Properties predicted by machine learning for real and hypothetical materials.

compound, space group, functional, predicted band-gap energy [eV]
N8Y3Zr5, No. 166, ML-r²SCAN, 0.00
C5CsHf2TiZr, No. 160, ML-r2SCAN+rVV10, 0.00
C2H8CdN4O8Re2S2, P-1, ML-r2SCAN+rVV10, 3.14
Ag4Ge3Hg3Na2O3Te9, No. 31, ML-r2SCAN+rVV10, 0.38